Estimates, from a fitted model

# ML-estimated Debye characteristic temperature [K]
Mo4P3Ru | 430
LuRh5Cl2 | 268
Al3Zr2.85Ti2Nb0.15 | 380
TlAlP2S6 | 192
GdInAg1.9Pt0.1 | 190
Tb2PtGa7.6Al0.4 | 298
Pt3AlC2 | 257
Y0.66Er0.34Fe2 | 321
HgAgPS4 | 195
LaPd2Mg2 | 203
SrSb2 | 203
PrAs2Pd2 | 260
CeNiPb | 196
KCo2P2 (I4/mmm) | 341
LaGa4Si2Pd | 318
Mn2GaSe2 | 208
YPdP | 323
GdBiSSeO | 212
In2GeTe (I-42d) | 197
Eu0.3Yb0.7C6 | 456
Li2Ti2Nb2O | 401
SiRu3 | 431
InAuO2 (R-3m) | 275
CoSiSb | 432
Hf3PdO8 | 437
LaIr4As12 | 326
YAl8Ni4 | 545
BaVFeAs2 | 267
Na2S3O7N4H4 (C2/c) | 324
MnSe9 | 159
PrAl8Si1.03Au3.97 | 309
Mo4Re2Se8 | 224